RbAlAs (C2/m) by ML-DFT (r2SCAN) => hole mass 0.68 m_e